# A fitted model's guesses for possibly hypothetical materials (not simulated directly)

Compound, Space group, Functional, ν of the strongest IR band [cm^-1]
Na2SeO3, P21/c, ML-r2SCAN meta-GGA, 696